Neural-network predictions for materials that may not exist (not first-principles results).

ML-r²SCAN run on RaPuCu4Tc2O14 in P21/c finished: effective mass (holes) = 10.1 m0
ML-r²SCAN+U run on AgGaOS in P21/c finished: effective mass (holes) = 1.63 m0